Task: estimate the ML-DFT (r2SCAN) result for Lu2Cu(SO4)2(TeO3)2 in Pm (at 300 K).
Answer: ρc_v 2.1 MJ/(m³ K)